{"compound": "ZnMg₅S₆", "space_group": "No. 12", "system": "at 300 K", "method": "ML-r²SCAN", "c-axis lattice thermal conductivity [W/(m·K)]": 4.4}
{"compound": "ZrSc₂Ag₂S₆", "space_group": "No. 162", "system": "at 300 K", "method": "ML-r2SCAN+rVV10", "c-axis lattice thermal conductivity [W/(m·K)]": 0.60}
{"compound": "FeCsF₃", "space_group": "No. 62", "system": "at 300 K", "method": "ML-r2SCAN+U+rVV10", "c-axis lattice thermal conductivity [W/(m·K)]": 1.38}
{"compound": "SrRa₂S₃", "space_group": "No. 164", "system": "at 300 K", "method": "ML-r2SCAN+rVV10", "c-axis lattice thermal conductivity [W/(m·K)]": 3.9}
{"compound": "ZrLaBaN₃", "space_group": "No. 11", "system": "at 300 K", "method": "ML-r²SCAN", "c-axis lattice thermal conductivity [W/(m·K)]": 3.42}
{"compound": "FrSiClO₆", "space_group": "No. 149", "system": "at 300 K", "method": "ML-r²SCAN", "c-axis lattice thermal conductivity [W/(m·K)]": 1.92}
{"compound": "potassium hexaiodotechnetate (K₂TcI₆)", "space_group": "No. 14", "system": "at 300 K", "method": "ML-r2SCAN+rVV10", "c-axis lattice thermal conductivity [W/(m·K)]": 0.340}
{"compound": "TlMnScTe3", "space_group": "Cmcm", "system": "at 300 K", "method": "ML-r2SCAN+rVV10", "c-axis lattice thermal conductivity [W/(m·K)]": 0.79}
{"compound": "Bi4Te3S3", "space_group": "Cm", "system": "at 300 K", "method": "ML-r2SCAN+rVV10", "c-axis lattice thermal conductivity [W/(m·K)]": 0.79}
{"compound": "ZrPSi₂O₇", "space_group": "No. 1", "system": "at 300 K", "method": "ML-r2SCAN+U", "c-axis lattice thermal conductivity [W/(m·K)]": 4.1}
{"compound": "ZnB₂GeN₄", "space_group": "No. 121", "system": "at 300 K", "method": "ML-r²SCAN", "c-axis lattice thermal conductivity [W/(m·K)]": 57}
{"compound": "lanthanum dioxide carbonate (La₂O₂(CO₃))", "space_group": "No. 63", "system": "at 300 K", "method": "ML-r²SCAN", "c-axis lattice thermal conductivity [W/(m·K)]": 2.19}
{"compound": "Zn₂P₃O₈", "space_group": "No. 1", "system": "at 300 K", "method": "ML-r2SCAN+U", "c-axis lattice thermal conductivity [W/(m·K)]": 1.96}
{"compound": "K₂SrC₂O₆", "space_group": "No. 166", "system": "at 300 K", "method": "ML-r²SCAN", "c-axis lattice thermal conductivity [W/(m·K)]": 0.78}
{"compound": "Zn₃Mg₃Hf₂Ba₂F₂₄", "space_group": "No. 9", "system": "at 300 K", "method": "ML-r²SCAN", "c-axis lattice thermal conductivity [W/(m·K)]": 1.27}
{"compound": "CsRb2Sc3Se6", "space_group": "R3m", "system": "at 300 K", "method": "ML-r²SCAN", "c-axis lattice thermal conductivity [W/(m·K)]": 1.22}